Rough figures, taken from calculations and perturbed at random

4H-SiC (P63mc), vanadium (V, which isn't a vacancy) on Si's site next to a vacancy of C by approximate HSE06 hybrid DFT → binding energy E$_{b}$ (vanadium$_{Si}^{0}$ + Vac$_{C}^{2+}$ ⇌ (vanadium$_{Si}$–Vac$_{C}$)$^{2+}$, positive if bound) 0.79 eV
monoclinic HfO2 (P21/c), one Ba atom in place of a host Hf atom immediately neighbouring Ta substituting for Hf by approximate HSE06 → pair binding energy for a Fermi level at mid-gap 0.54 eV
α-quartz SiO2 (P3221), P in place of one Si atom beside C at an O site by approximate HSE06 (remark: the host may rearrange around C_O–P_Si(+3); C_O–P_Si(+3) may not be converged) → binding energy associated with C_O(+2) + P_Si(+1) → C_O–P_Si(+3) -1.26 eV
monoclinic ZrO2 (P21/c), Nb_Zr-F_i pair by approximate HSE06 (remark: Nb_Zr–F_i(+2) can rearrange into a lower defect; Nb_Zr–F_i(+2) is lower with its parts further apart; Nb_Zr–F_i can rearrange into a lower defect; the host may rearrange around Nb_Zr–F_i(+2); F_i(+1) can rearrange into a lower defect; F_i can rearrange into a lower defect) → binding energy evaluated at the host's own trapped hole's level 0.12 eV